{"compound": "Co (10-10) (P6_3/mmc) on top of CaF2 (110) (Fm-3m)", "method": "ML-r²SCAN+rVV10 with HSE06 band edges", "remark": "this method failed a lab check", "n-SBH [eV]": 3.56}